Rough figures, taken from calculations and perturbed at random

Q: What does approximate HSE06 give for an aluminum–oxygen divacancy in rhombohedral lanthanum aluminate?
A: The binding energy (positive if they attract) (v_Al(-3) + v_O(0) → v_Al–v_O(-3)) is -0.03 eV.

Task: estimate the approximate HSE06 result for a pair made of Zr substituting for Sc and a Sc vacancy in cubic scandium oxide (Ia-3).
Answer: binding energy (positive if they attract) (Fermi level at mid-gap) 0.88 eV

Q: What does approximate HSE06 give for a pair made of As substituting for Ge and Si substituting for Ge in rutile germanium dioxide?
A: The binding energy (positive if they attract) (between neutral defects) is 0.3 eV.

Task: estimate the approximate HSE06 result for a pair made of a H interstitial defect and the O self-interstitial in α-alumina (R-3c).
Answer: binding energy (positive if they attract) (between neutral defects) 2.39 eV

Q: What does approximate HSE06 give for a pair made of N substituting for O and a F interstitial defect in IGZO (InGaZnO₄) (P2/m) (modeled as an ordered alloy) (remark: N_O–F_i can rearrange into a lower defect; F_i can rearrange into a lower defect)?
A: The binding energy (positive if they attract) (N_O(-1) + F_i(-1) → N_O–F_i(-2)) is -0.61 eV.

Q: What does approximate HSE06 give for a pair made of Cu substituting for Zn and In substituting for Zn in zincite (zinc oxide)?
A: The binding energy (positive if they attract) (Cu_Zn(0) + In_Zn(+1) + e⁻ → Cu_Zn–In_Zn(0)) is 0.55 eV.

Task: estimate the approximate HSE06 result for a pair made of Y substituting for Hf and a Cu interstitial defect in monoclinic hafnium oxide (P2₁/c).
Answer: binding energy (positive if they attract) (Y_Hf(-1) + Cu_i(+2) → Y_Hf–Cu_i(+1)) 0.51 eV

Q: What does approximate HSE06 give for a pair made of W substituting for Mo and a Mo vacancy in 2H-molybdenum disulfide (P6₃/mmc)?
A: The binding energy (positive if they attract) (between neutral defects) is 0.09 eV.

Q: What does approximate HSE06 give for a pair made of B substituting for Si and Zr substituting for Si in α-quartz silica (P3₂21) (remark: the host may rearrange around B_Si–Zr_Si(+1))?
A: The binding energy (positive if they attract) (B_Si(+1) + Zr_Si(0) → B_Si–Zr_Si(+1)) is 0.58 eV.

Q: What does approximate HSE06 give for Cl on O's site next to N on O's site in Cu2O (Pn-3m) (remark: Cl_O–N_O can rearrange into a lower defect)?
A: The binding energy (positive if they attract) (between neutral defects) is 1.98 eV.

Q: What does approximate HSE06 give for a pair made of Be substituting for Al and an As vacancy in zinc-blende aluminum arsenide (remark: the host may rearrange around Be_Al–v_As(-2))?
A: The binding energy (positive if they attract) (Be_Al(-1) + v_As(-1) → Be_Al–v_As(-2)) is -0.33 eV.

Task: estimate the approximate HSE06 result for a pair made of a Sb substitutional and a N interstitial defect in diamond cubic silicon (Fd-3m).
Answer: binding energy (positive if they attract) (Sb_Si(+1) + N_i(+1) → Sb_Si–N_i(+2)) 0.25 eV